Within ML-r2SCAN+rVV10, C38H32In2 [P-1] is found to have a crystal binding energy relative to isolated atoms of 5.16 eV atom⁻¹.

NiP3 [P21/c] was studied in ML-r2SCAN+rVV10, where its crystal binding energy relative to isolated atoms equals 4.18 eV atom⁻¹.

Within ML-r2SCAN+rVV10, AsSb11 [P21/c, #14] is found to have a crystal binding energy relative to isolated atoms of 2.76 eV atom⁻¹.

Within ML-r2SCAN, Ag3Cl8CuLi3 [C2/c, #15] is found to have a crystal binding energy relative to isolated atoms of 3.04 eV atom⁻¹.

S18H14F4P2O2 [P-1] was studied in ML-r2SCAN+rVV10, where its crystal binding energy relative to isolated atoms equals 3.29 eV atom⁻¹.

BaBi2NbNi3S6 [C2, #5] was studied in ML-r2SCAN+rVV10, where its crystal binding energy relative to isolated atoms equals 4.50 eV atom⁻¹.

Within ML-r2SCAN, Al2Au3La3Rh [P-62m, #189] is found to have a crystal binding energy relative to isolated atoms of 4.66 eV atom⁻¹.

Within ML-r2SCAN, Au2Fe3Pd2 [Cmmm, #65] is found to have a crystal binding energy relative to isolated atoms of 4.19 eV atom⁻¹.

Li2MgSe4Si [I-4, #82] was studied in ML-r2SCAN, where its crystal binding energy relative to isolated atoms equals 3.60 eV atom⁻¹.

Al6Ga3Mg2Pd3Sr4 [Pmmm, #47] was studied in ML-r2SCAN, where its crystal binding energy relative to isolated atoms equals 3.45 eV atom⁻¹.

Within ML-r2SCAN, Ag2Mg5Sc5Zn2 [C2/c, #15] is found to have a crystal binding energy relative to isolated atoms of 2.82 eV atom⁻¹.

Within ML-r2SCAN, Pr7Hg3 [P63mc] is found to have a crystal binding energy relative to isolated atoms of 3.34 eV atom⁻¹.

Within ML-r2SCAN, GaHfNi6 [P4/mmm, #123] is found to have a crystal binding energy relative to isolated atoms of 5.03 eV atom⁻¹.

Within ML-r2SCAN+rVV10, GeMg2Te4 [P-3m1, #164] is found to have a crystal binding energy relative to isolated atoms of 3.07 eV atom⁻¹.

Ca2LiO4Rh [Cmmm, #65] was studied in ML-r2SCAN, where its crystal binding energy relative to isolated atoms equals 5.08 eV atom⁻¹.

Ga9In2Mg3 [Immm, #71] was studied in ML-r2SCAN, where its crystal binding energy relative to isolated atoms equals 2.57 eV atom⁻¹.

Zn2(BTe3)F [Pnma] was studied in ML-r2SCAN+rVV10, where its crystal binding energy relative to isolated atoms equals 3.25 eV atom⁻¹.

Within ML-r2SCAN, Li2MgO4Pb [I-42m, #121] is found to have a crystal binding energy relative to isolated atoms of 4.23 eV atom⁻¹.

Within ML-r2SCAN, K4O12Zr5 [P-3m1, #164] is found to have a crystal binding energy relative to isolated atoms of 6.37 eV atom⁻¹.

GeSe12Si2Zn6 [I-42m, #121] was studied in ML-r2SCAN, where its crystal binding energy relative to isolated atoms equals 3.15 eV atom⁻¹.

C19H11AtN2O3 [P-1, #2] was studied in ML-r2SCAN+rVV10, where its crystal binding energy relative to isolated atoms equals 5.40 eV atom⁻¹.

LiMo8O14 [Pbam, #55] was studied in ML-r2SCAN, where its crystal binding energy relative to isolated atoms equals 5.74 eV atom⁻¹.

Mg7Ni4Sn7 [R3, #146] was studied in ML-r2SCAN, where its crystal binding energy relative to isolated atoms equals 3.13 eV atom⁻¹.

As4Y5 [I4/m, #87] was studied in ML-r2SCAN, where its crystal binding energy relative to isolated atoms equals 5.04 eV atom⁻¹.

Within ML-r2SCAN, Be2H5Rb [C2, #5] is found to have a crystal binding energy relative to isolated atoms of 2.74 eV atom⁻¹.

Ag2Pd3S4 [Fddd, #70] was studied in ML-r2SCAN, where its crystal binding energy relative to isolated atoms equals 3.58 eV atom⁻¹.

Tl2SbBr5 [I4mm] was studied in ML-r2SCAN+rVV10, where its crystal binding energy relative to isolated atoms equals 2.60 eV atom⁻¹.

C5HfZr5 [Cm, #8] was studied in ML-r2SCAN, where its crystal binding energy relative to isolated atoms equals 7.64 eV atom⁻¹.

CuNaO4P [P21/c, #14] was studied in ML-r2SCAN, where its crystal binding energy relative to isolated atoms equals 4.83 eV atom⁻¹.

Within ML-r2SCAN, C9H14GdN3O10 [P-1, #2] is found to have a crystal binding energy relative to isolated atoms of 4.86 eV atom⁻¹.

Within ML-r2SCAN, Co4Dy6Ga27Hf12Ta3 [I4/mmm, #139] is found to have a crystal binding energy relative to isolated atoms of 4.88 eV atom⁻¹.

Within ML-r2SCAN+rVV10, ZrNb2Sb6Au12Br6 [Pmc21] is found to have a crystal binding energy relative to isolated atoms of 3.72 eV atom⁻¹.